Machine-learning estimates, not calculations

Crystal & Method & Remark & Result \\
\hline
fcc Pt(100) on a C49 ZrSi2(021) substrate & ML-r2SCAN+rVV10 & - & work per unit area to separate the interface into two free surfaces 4.9 J m⁻² \\
MAX-phase Ti2AlN(0001) on an orthorhombic MgB4(100) substrate & ML-r2SCAN+rVV10 & this method failed a lab check: work of separation & work per unit area to separate the interface into two free surfaces 3.62 J m⁻² \\
Pm-3m TlCl(100) on Cmcm La3TaO7(100) & ML-r2SCAN+rVV10 & - & work per unit area to separate the interface into two free surfaces 1.14 J m⁻² \\
F-43m ScPtSb(100) on Fm-3m LiF(100) & ML-r2SCAN+rVV10 & - & work per unit area to separate the interface into two free surfaces 0.32 J m⁻² \\
Cmc21 MoP2(010) on P63/mmc Ti(10-11) & ML-r2SCAN+rVV10 & - & work per unit area to separate the interface into two free surfaces 4.71 J m⁻² \\
hexagonal MnSb(10-11) on a tetragonal Ag2BaGeS4(100) substrate & ML-r2SCAN+rVV10 & this method failed a lab check: work of separation & work per unit area to separate the interface into two free surfaces 0.97 J m⁻² \\
monoclinic Pt6Si5(001) on an orthorhombic ZrTe5(010) substrate & ML-r2SCAN+rVV10 & - & work per unit area to separate the interface into two free surfaces 0.83 J m⁻² \\
tetragonal NbP(101) on a cubic SrSe(100) substrate & ML-r2SCAN+rVV10 & this method failed a lab check: work of separation & work per unit area to separate the interface into two free surfaces 0.78 J m⁻² \\
V(110)/baddeleyite-type ZrO2(111) stack & ML-r2SCAN+rVV10 & this method failed a lab check: a work of adhesion's change between two substrates & reversible work per unit area to separate the interface into two free surfaces 2.5 J m⁻² \\
orthorhombic CoGe2(110) on a rhombohedral Ca2Pt3O8(0001) substrate & ML-r2SCAN+rVV10 & this method failed a lab check: work of separation & work per unit area to separate the interface into two free surfaces 1.36 J m⁻² \\
Cmcm TiSi2(010) on Pnma Ca2Ge(100) & ML-r2SCAN+rVV10 & this method failed a lab check: work of separation & work per unit area to separate the interface into two free surfaces 1.28 J m⁻² \\
orthorhombic VB(010) on a rhombohedral MoB2(10-14) substrate & ML-r2SCAN+rVV10 & - & work per unit area to separate the interface into two free surfaces 4.81 J m⁻² \\
cubic TaC(100) on a CsCl-type ThTe(100) substrate & ML-r2SCAN+rVV10 & - & work per unit area to separate the interface into two free surfaces 2.76 J m⁻² \\
Cmcm TaB(001) on Immm Nb3B4(101) & ML-r2SCAN+rVV10 & - & work per unit area to separate the interface into two free surfaces 4.68 J m⁻² \\
orthorhombic FeAl6(111) on a fcc Au(111) substrate & ML-r2SCAN+rVV10 & - & work per unit area to separate the interface into two free surfaces 2.67 J m⁻² \\
tetragonal Sr2ZnN2(001) on a rhombohedral RbTmS2(0001) substrate & ML-r2SCAN+rVV10 & - & work per unit area to separate the interface into two free surfaces 0.24 J m⁻² \\